Estimated by a model fitted to DFT

formula; method; remark; interface separation energy [J m⁻²]
Cu2WS4(001) [I-42m] with a MgIn2S4(100) [Fd-3m] overlayer; ML-predicted r²SCAN+rVV10; -; 0.22
Ho2O3(110) [Ia-3] with a LaPt2(110) [Fd-3m] overlayer; ML-predicted r²SCAN+rVV10; this method failed a lab check: work of separation; 1.83
Nb5Ge3(101) [I4/mcm] with a Cu(100) [Fm-3m] overlayer; ML-predicted r²SCAN+rVV10; -; 3.06
Sn(110) [I41/amd] with a ScB2(11-20) [P6/mmm] overlayer; ML-predicted r²SCAN+rVV10; -; 2.21
SrZrN2(10-14) [R-3m] with a GaF3(10-14) [R-3c] overlayer; ML-predicted r²SCAN+rVV10; -; 1.1
HfC(100) [Fm-3m] with a TaRu(110) [P4/mmm] overlayer; ML-predicted r²SCAN+rVV10; -; 3.75
Immm V3B4(001) on F-43m NbRuSb(110); ML-predicted r²SCAN+rVV10; this method failed a lab check: work of separation; 3.83
P63/mmc MnTe(10-10) on P-3m1 Mg3Sb2(10-11); ML-predicted r²SCAN+rVV10; -; 0.44
C2/m TaAs2(20-1) on P21/m HfTe3(001); ML-predicted r²SCAN+rVV10; -; 0.44
Pm-3m ErMg(110) on Pm-3m ThTe(110); ML-predicted r²SCAN+rVV10; -; 1.98
ZrRu(110) [Pm-3m] with a TiSi2(001) [Fddd] overlayer; ML-predicted r²SCAN+rVV10; -; 3.85
Ti(10-10) [P63/mmc] with a SrPd5(0001) [P6/mmm] overlayer; ML-predicted r²SCAN+rVV10; -; 5.24
Na2PtO2(001) [Immm] with a BiTi8O7(010) [Cmmm] overlayer; ML-predicted r²SCAN+rVV10; this method failed a lab check: work of separation; 1.07
HfGeO4(112) [I41/a] with an InSb(110) [F-43m] overlayer; ML-predicted r²SCAN+rVV10; -; 0.73
VN(100) [Fm-3m] with a ZrSiS(001) [P4/nmm] overlayer; ML-predicted r²SCAN+rVV10; -; 0.87
Pm-3m BaMoO3(100) on P63/mmc WSe2(0001); ML-predicted r²SCAN+rVV10; this method failed a lab check: work of separation; 0.91
Ba2MgWO6(110) [Fm-3m] with a PbBi2S4(001) [Pnma] overlayer; ML-predicted r²SCAN+rVV10; -; 0.5
TaN(10-10) [P-62m] with a HfRu(111) [Pm-3m] overlayer; ML-predicted r²SCAN+rVV10; -; 4.34
HgCdO2(100) [C2/m] with a WTe2(001) [Pmn21] overlayer; ML-predicted r²SCAN+rVV10; this method failed a lab check: work of separation; 0.42
ZrSiSe(001) [P4/nmm] with a LuMg(100) [Pm-3m] overlayer; ML-predicted r²SCAN+rVV10; -; 2.17
LaZn5(10-10) [P6/mmm] with a Zr3Te(101) [I-4] overlayer; ML-predicted r²SCAN+rVV10; -; 2.34
SrH2(100) [Pnma] with an YIr2(100) [Fd-3m] overlayer; ML-predicted r²SCAN+rVV10; this method failed a lab check: work of separation; 1.94
Mg(0001) [P63/mmc] with a Cr(111) [Im-3m] overlayer; ML-predicted r²SCAN+rVV10; -; 2.28
CuSe2(010) [Pnnm] with a Ti2GaN(0001) [P63/mmc] overlayer; ML-predicted r²SCAN+rVV10; -; 3.8
Ba3SnO(100) [Pm-3m] with a LaBi(100) [Fm-3m] overlayer; ML-predicted r²SCAN+rVV10; -; 0.93
AgBr(111) [Fm-3m] with a Ga2Te5(100) [I4/m] overlayer; ML-predicted r²SCAN+rVV10; -; 0.46
Tl2PtCl6(100) [Fm-3m] with a KSmS2(0001) [R-3m] overlayer; ML-predicted r²SCAN+rVV10; -; 0.57
TaSi2(0001) [P6422] with a Ta2GaC(0001) [P63/mmc] overlayer; ML-predicted r²SCAN+rVV10; -; 5.17
CdAs2O6(10-10) [P-31m] with a SnO2(100) [P42/mnm] overlayer; ML-predicted r²SCAN+rVV10; -; 0.67
NaErS2(0001) [R-3m] with an AlAs(110) [F-43m] overlayer; ML-predicted r²SCAN+rVV10; -; 0.24
NiO(100) [Fm-3m] with a CaCN2(11-20) [R-3m] overlayer; ML-predicted r²SCAN+rVV10; -; 0.9
ZrGeO4(001) [I41/a] with a BeS(100) [F-43m] overlayer; ML-predicted r²SCAN+rVV10; -; 2.04